Compound & Method & Remark & Volumetric mass density [g/cc] \\
\hline
amorphous Hf₀.₇₄Y₀.₂₆Ox & ML-r2SCAN+rVV10 & a learned potential made the glass & 8.43 \\